Estimates for ideal, clean interfaces

According to ML-estimated r2SCAN+rVV10, orthorhombic IrGe(011)/orthorhombic ZrSi2(010) has a work per unit area to separate the interface into two free surfaces of 3.4 J/m². According to ML-estimated r2SCAN+rVV10, tetragonal ZnP2(001)/orthorhombic GeAsSe(001) has a work per unit area to separate the interface into two free surfaces of 0.4 J/m².